These calculated values have been blurred a little, so none is exact

When P migration by the interstitial mechanism in InGaZnO4 (P2/m) (ordered crystalline, charge +5) is calculated with approximate r²SCAN (remark: In r2SCAN a form with the displaced host atom further from the guest, or the host further rearranged, lies up to 0.3 eV below the lowest compact form), the E_mig along [0 1 0] is 2.61 eV.
When O on N's site next to a vacancy of Al in wurtzite AlN (P63mc) is calculated with approximate HSE (remark: v_Al can rearrange into a lower defect), the binding energy of the complex (n-type limit, EF = Ec, positive means attraction) is 2.44 eV.
We ran approximate HSE on the Se-In pair (Se_Si–In_Si) in silicon (Si) and found that its E(+/0) - E_VBM is 0.74 eV.
We ran approximate r²SCAN on diffusion of Zn-site Mg via Zn vacancies in zinc selenide (ZnSe) (2- charge state) and found that its migration barrier for 3D percolation is 1.64 eV.
We ran approximate HSE on diffusion of Hf-site Si via Hf vacancies in monoclinic hafnium oxide (4- charge state) and found that its E_mig along [1 -1 -1] is 5.04 eV.
We ran approximate HSE on the Li-Fe pair (Li_Ga–Fe_Ga) in β-gallium oxide and found that its E_CBM - E(+/0) is 3.14 eV.
We ran approximate r²SCAN on migration of the O interstitial in aluminum arsenide (AlAs) (2- charge state) and found that its migration barrier for 3D percolation is 2.54 eV.
We ran approximate HSE on the N-Al pair (N_O–Al_Zr) in monoclinic zirconia (P21/c) (remark: the host may rearrange around Al_Zr–N_O(0)) and found that its E(2+/0) - E_VBM is 2.65 eV.
We ran approximate HSE on the vacancy-F pair (v_O–F_O) in zinc oxide (ZnO) and found that its binding energy of the complex ((F_O-v_O)^+ from F_O^+ + v_O^0, positive means attraction) is 0.61 eV.
When the vacancy-Y pair (v_O–Y_Hf) in HZO (HfZrO4) (Pc) (alloy in an ordered configuration) is calculated with approximate HSE, the E(+/0) - E_VBM is 4.37 eV.
When the C-C pair (C_N–C_N) in cubic boron nitride is calculated with approximate HSE, the binding energy of the complex ((C_N-C_N)^- from C_N^- + C_N^0, positive means attraction) is 0.5 eV.
When a beryllium divacancy (v_Be–v_Be) in bromellite (beryllium oxide) is calculated with approximate HSE (remark: v_Be–v_Be(+2) can rearrange into a lower defect; v_Be–v_Be can rearrange into a lower defect), the binding energy of the complex ((v_Be-v_Be)^2+ from v_Be^+ + v_Be^+, positive means attraction) is -0.2 eV.
We ran approximate r²SCAN on migration of the F interstitial in hcp cobalt and found that its migration barrier for 3D percolation is 0.01 eV.
When migration of the Na interstitial in germanium (Ge) (1+ charge state) is calculated with approximate r²SCAN, the migration barrier for 3D percolation is 0.89 eV.
We ran approximate HSE on Cd on Ga's site next to Sc on Ga's site in wurtzite GaN (P63mc) and found that its binding energy of the complex (n-type limit, EF = Ec, positive means attraction) is -0.02 eV.
We ran approximate r²SCAN on migration of the Ru interstitial in cadmium telluride (CdTe) (2+ charge state, unpaired electrons: 4) (remark: The search reached its limit of time before it had tried every likely hop, so a lower path is likelier than usual) and found that its migration barrier for 3D percolation is 0.36 eV.
When diffusion of Ti-site Mg via Ti vacancies in rock-salt titanium carbide is calculated with approximate r²SCAN (remark: The search reached its limit of time before it had tried every likely hop, so a lower path is likelier than usual; In r2SCAN the search met a form with two or more host atoms on other elements' sites, 3.7 eV under the path's top; The C atoms round a vacancy of Ti can bond to each other in many ways, of which a search meets only some), the migration barrier for 3D percolation is 6.48 eV.
We ran approximate r²SCAN on diffusion of Ni-site Ta via Ni vacancies in fluorite-type nickel disilicide (remark: In r2SCAN the search met a form with two or more host atoms on other elements' sites, 1.7 eV under the path's top) and found that its migration barrier for 3D percolation is 2.3 eV.
We ran approximate HSE on the Y-P pair (Y_Ge–P_Ge) in alpha-quartz germanium dioxide (remark: Y_Ge can rearrange into a lower defect) and found that its binding energy of the complex (EF = Ev + Eg/2, positive means attraction) is 1.47 eV.
When Al on Si's site next to Sn on Si's site in alpha-quartz SiO2 (P3221) is calculated with approximate HSE, the E(+/0) - E_VBM is -0.3 eV.
We ran approximate r²SCAN on Ga migration by the interstitial mechanism in Sc2O3 (Ia-3) (bixbyite, charge +1) and found that its migration barrier for 3D percolation is 1.32 eV.
We ran approximate HSE on a vacancy of O next to interstitial H in HfSiO4 (I41/amd) (remark: the atom fills the vacancy) and found that its binding energy of the complex (EF = Ev + Eg/2, positive means attraction) is 2.19 eV.
We ran approximate r²SCAN on migration of the Na interstitial in gallium arsenide (GaAs) (1+ charge state) and found that its migration barrier for 3D percolation is 0.63 eV.
When the Nb-Al pair (Nb_Ti–Al_Ti) in rutile titanium dioxide (P42/mnm) is calculated with approximate HSE (remark: sensitive to the host's soft mode), the binding energy of the complex (neutral pair from neutral constituents, positive means attraction) is 3.31 eV.
When Ca on Y's site next to interstitial H in cubic Y2O3 (Ia-3) is calculated with approximate HSE, the binding energy of the complex ((Ca_Y-H_i)^2- from Ca_Y^- + H_i^-, positive means attraction) is 0.14 eV.
We ran approximate r²SCAN on migration of the Co interstitial in 3C-silicon carbide (neutral charge state, unpaired electrons: 1) and found that its migration barrier for 3D percolation is 2.48 eV.
When the O-H pair (O_i–H_i) in zinc-blende SiGe (alloy in an ordered configuration) is calculated with approximate HSE, the binding energy of the complex ((H_i-O_i)^+ from H_i^+ + O_i^0, positive means attraction) is 0.35 eV.
When diffusion of C-site In via C vacancies in diamond-cubic carbon (2- charge state, unpaired electrons: 1) is calculated with approximate r²SCAN (remark: r2SCAN's barrier changed by -0.86 eV from the smaller supercell to the larger, so it may not be converged in the cell's size), the migration barrier for 3D percolation is 9.97 eV.
We ran approximate r²SCAN on migration of the B interstitial in bulk 2H-tungsten diselenide (1+ charge state) and found that its migration barrier in the (0 0 1) plane is 0.67 eV.